crystal & symmetry & system & functional & remark & result \\
\hline
Zn₁₆GeSi₁₅As₁₆P₁₆ & C2, #5 & Ge and As on each other's sites, charge: 0 & ML-DFT (r2SCAN) & - & defect formation energy E_form of a closely spaced antisite pair 0.69 eV \\
sodium niobate & P4/mbm, #127 & - & ML-hybrid DFT (HSE06) & - & estimated band gap Eg 3.10 eV \\
lanthanum oxide & Ia-3, #206 & F(O) & ML-hybrid DFT (HSE06) & further charges may be stable & (0/+) level relative to the valence band maximum 4.55 eV \\
amorphous Si80La15Zr5 oxynitride with 43% N & - & - & ML-r2SCAN with HSE06's shift & a learned potential made the glass; this method failed a lab check & estimated Tauc gap 4.33 eV \\
Ti₄Lu₂O₁₁ & C2/c, #15 & Lu(Ti) & ML-r2SCAN with HSE06 band edges & further charges may be stable & (-/0) level relative to the valence band maximum 1.02 eV \\
ZrCu₅/Si (001) interface, with segregated Sn & - & - & ML-DFT (r2SCAN) & - & interface energy 0.56 J/m² \\
Os₄Bi₄RaBa₇O₂₄ & P2/m, #10 & - & ML-DFT (r2SCAN) & - & shear elastic modulus 55 GPa \\
Y₇C₂Te₂ & Imm2, #44 & (130) surface & ML-r2SCAN+rVV10 & - & γ_surf 0.97 J/m² \\